These calculated values have been blurred a little, so none is exact

crystal, space group, case, method, remark, result
LaAlO₃, #167, "Si diffusing interstitially, rhombohedral, q = +4", approximate r2SCAN meta-GGA, "r2SCAN's barrier changed by +0.31 eV from the smaller supercell to the larger, so it may not be converged in the cell's size", migration barrier (in all three dimensions) 0.91 eV
HfSiO4, I41/amd, Al on Si's site next to Ti on Hf's site, approximate HSE06 hybrid DFT, -, binding energy (positive if they attract) (Fermi level at the valence band's top) 0.43 eV
zinc-blende BN, -, boron–nitrogen divacancy (VB–VN), approximate HSE06 hybrid DFT, v_N can rearrange into a lower defect, binding energy (positive if they attract) (v_B(-2) + v_N(+1) → v_B–v_N(-1)) 3.28 eV
GaN, -, complex formed by a substitutional Li impurity at the Ga site and interstitial H (Li_Ga–Hᵢ), approximate HSE06 hybrid DFT, -, transition level above valence band (+1/0) 0.16 eV
Ge, -, complex formed by substitutional N and substitutional Si (NGe–SiGe), approximate HSE06 hybrid DFT, -, binding energy (positive if they attract) (between neutral defects) 0.14 eV
baddeleyite-type HfO₂, -, complex formed by a substitutional Nb impurity at the Hf site and a substitutional S impurity at the O site (NbHf–SO), approximate HSE06 hybrid DFT, a level of Nb_Hf–S_O may be missing, transition level below conduction band (+3/+1) 3.79 eV
zircon (ZrSiO₄), -, complex formed by a substitutional F impurity at the O site and a substitutional P impurity at the Si site (FO–PSi), approximate HSE06 hybrid DFT, -, binding energy (positive if they attract) (F_O(+1) + P_Si(+1) → F_O–P_Si(+2)) -1.04 eV
monoclinic ZrO₂, #14, complex formed by a substitutional Ti impurity at the Zr site and an O-site vacancy (TiZr–VO), approximate HSE06 hybrid DFT, -, binding energy (positive if they attract) (Ti_Zr(+1) + v_O(+2) → Ti_Zr–v_O(+3)) 0.43 eV
bixbyite In₂O₃, -, complex formed by a substitutional Ge impurity at the In site and interstitial F (Ge_In–Fᵢ), approximate HSE06 hybrid DFT, Ge_In–F_i can rearrange into a lower defect; F_i can rearrange into a lower defect, binding energy (positive if they attract) (between neutral defects) 2.18 eV
Mo, Im-3m, "Ru migration by the vacancy mechanism, bcc, on Mo's site, paired with a vacancy of Mo", approximate r2SCAN meta-GGA, -, migration barrier (in all three dimensions) 1.27 eV
A-type La₂O₃, -, complex formed by a substitutional F impurity at the O site and an O self-interstitial (F_O–Oᵢ), approximate HSE06 hybrid DFT, the host may rearrange around F_O–O_i(+2); the host may rearrange around F_O–O_i(+1), transition level above valence band (+2/+1) 0.31 eV
zinc-blende GaP, F-43m, Zn on Ga's site next to a vacancy of Ga, approximate HSE06 hybrid DFT, Zn_Ga–v_Ga(-1) can rearrange into a lower defect; the host may rearrange around Zn_Ga–v_Ga(-1); the host may rearrange around Zn_Ga–v_Ga(-2); Zn_Ga–v_Ga can rearrange into a lower defect, transition level above valence band (-1/-2) 1.34 eV
4H-SiC, -, complex formed by a substitutional S impurity at the C site and a substitutional S impurity at the C site (SC–SC), approximate HSE06 hybrid DFT, -, transition level above valence band (+3/+2) 2.4 eV
WS₂, #194, "Na diffusing interstitially, bulk 2H, q = +1", approximate HSE06 hybrid DFT, "r2SCAN's barrier changed by -0.16 eV from the smaller supercell to the larger, so it may not be converged in the cell's size", migration barrier (within the (0 0 1) plane) 0.52 eV
AlN, -, complex formed by a substitutional Be impurity at the Al site and an Al-site vacancy (BeAl–VAl), approximate HSE06 hybrid DFT, Be_Al–v_Al(+1) can rearrange into a lower defect; the host may rearrange around Be_Al–v_Al(+1); Be_Al–v_Al can rearrange into a lower defect, transition level above valence band (+1/0) 1.55 eV
C, Fd-3m, Al on C's site next to Si on C's site, approximate HSE06 hybrid DFT, -, binding energy (positive if they attract) (Al_C(+1) + Si_C(0) → Al_C–Si_C(+1)) 1.14 eV